Machine-learning estimates, not calculations

surrogate HSE06 predicts that a complex of W occupying one Hf site and the Be-on-Hf substitution at nearest-neighbour separation in monoclinic HfO2 (remark: shallow levels aren't counted) has a +2/0 level below the conduction band minimum of 4.74 eV.